Estimates, from a fitted model

Each compound, then its ML-estimated Poisson's ratio
Na2Cd8Si9P18 | 0.30
Ba₂SmAlWO₈ | 0.29
Sm₃La₂Ta₃O₁₅ | 0.28
FeGeAuN | 0.33
CeNb₂ | 0.38
Sm₂BaAl₂Se₇ | 0.26
Al₀.₀₈Si₀.₉₂C₁.₀₁₇B₀.₀₁₉ | 0.18
Ag2S0.98Se0.02 | 0.42
Nd₄ZnSn₅O₁₇ | 0.30
Y₂AlCo₂B₇ | 0.19
Ag₀.₉Cu₂.₁P | 0.36
TiPtMo2C2 | 0.30
Sc₂Au | 0.32
Ho0.08Er0.92 | 0.24
La₂TbTaO₇ | 0.27
Yb₂Rh₃ (I-43d, cubic) | 0.34
CsCdI2Br | 0.30
K₀.₁Cs₀.₉ | 0.34
Ti₂Sc₃ (P6₃/mmc, hexagonal) | 0.30
Zr6InGePt4 | 0.33
Ag₂Se₀.₉₇S₀.₀₃ (P2₁2₁2₁, orthorhombic) | 0.40
Ti₀.₂Zr₀.₈N₀.₉₆ | 0.25
SiNbTi | 0.25
CsCl₀.₂₅Br₀.₇₅ | 0.27